| formula | symmetry | case | functional | remark | result |
|---|---|---|---|---|---|
| V4Cr3Pt | P4/mmm | (001) surface | ML-r²SCAN+rVV10 | - | surface energy 2.74 J/m2 |
| N-terminated diamond(001)/TaNi<sub>3</sub> interface | - | - | ML-r²SCAN with HSE06 band edges | this method failed a lab check | electron barrier 3.39 eV |
| AcBiTeSe<sub>2</sub> | #2 | - | ML-HSE06 | - | estimated band gap 1.57 eV |
| SiGe(001)/Zr interface | - | - | ML-r2SCAN | - | interface energy -1.88 J/m² |